Machine-learning estimates, not calculations

According to estimated HSE06, Hf(i)(0) in Al2O3 (C2/m) (θ-phase) has a diffusion barrier of 1.29 eV.
At the ML-estimated HSE06 level, Co(Si) diffusing via V(Si) with charge +3 in 3C-SiC shows a migration energy of 6.48 eV.
According to estimated HSE06, lutetium in place of one hafnium atom paired with an yttrium atom occupying a hafnium site in HfO2 (Pca21) (remark: shallow levels aren't counted) has a +1/0 ionization level above the VBM of 0.48 eV.
According to surrogate HSE06, Re at a Ga site next to Zr on the Ga site in wurtzite GaN (P63mc) (remark: shallow levels aren't counted) has a +4/+3 level relative to the VBM of 0.14 eV.